ML-HSE gives AgTaO3 (Pc) (remark: without LO-TO splitting) a highest-frequency Γ mode without LO–TO splitting of 945 cm^-1.
ML-r²SCAN gives monoclinic HO2Yb (remark: without LO-TO splitting) a highest-frequency Γ mode without LO–TO splitting of 3747 cm^-1.
ML-r²SCAN+U gives Er2Sn2O7 (Pm) (remark: without LO-TO splitting) a highest-frequency Γ mode without LO–TO splitting of 754 cm^-1.
ML-r²SCANh gives Ag2HgSe4Si (P1) (remark: without LO-TO splitting) a highest-frequency Γ mode without LO–TO splitting of 431 cm^-1.
ML-r²SCAN gives CoF6Ga (P-1) (remark: without LO-TO splitting) a highest-frequency Γ mode without LO–TO splitting of 630 cm^-1.
ML-r²SCAN gives CeAgSi (Pnma) (remark: without LO-TO splitting) a highest-frequency Γ mode without LO–TO splitting of 280 cm^-1.
ML-r²SCAN gives CsHgSe3Tl2 (P2_1) (remark: without LO-TO splitting) a highest-frequency Γ mode without LO–TO splitting of 205 cm^-1.
ML-r²SCAN+U predicts that AgMo4O20P2Sn2 (Pc) (remark: without LO-TO splitting) has a highest-frequency Γ mode without LO–TO splitting of 1091 cm^-1.
ML-r²SCAN gives B3Cs2N3O (P321) (remark: without LO-TO splitting) a highest-frequency Γ mode without LO–TO splitting of 1488 cm^-1.
ML-r²SCAN gives Fe3Rh4Ge2 (P-3m1) (remark: without LO-TO splitting) a highest-frequency Γ mode without LO–TO splitting of 257 cm^-1.
ML-r²SCAN predicts that CuMgP2Sr (P-3) (remark: without LO-TO splitting) has a highest-frequency Γ mode without LO–TO splitting of 357 cm^-1.
ML-r²SCAN predicts that RbBa2SO5F3 (Pc) (remark: without LO-TO splitting) has a highest-frequency Γ mode without LO–TO splitting of 1221 cm^-1.